Machine-learning estimates, not calculations

| compound | system | theory | binding energy Eb for Fermi level in the middle of the gap (positive means attraction) [eV] |
|---|---|---|---|
| monoclinic hafnium(IV) oxide | defect pair of Na on the Hf site and Ti on the Hf site | ML-estimated HSE | 0.46 |